Approximate values from a learned model for known or invented materials (not first-principles results):

crystal  functional  remark  density [g cm⁻³]
a-La-Nb-Zr-Sr-O (cation ratio La:Nb:Zr:Sr = 33:29:27:11)  ML-r2SCAN+rVV10  a learned potential made the glass  5.43